## Al8Ge2Ni (C2/m)
ML-DFT (r2SCAN) results
spin polarisation at the Fermi level: 0 %

## ScV2RhC (P4/mmm)
ML-DFT (r2SCAN) results
spin polarisation at the Fermi level: 4 %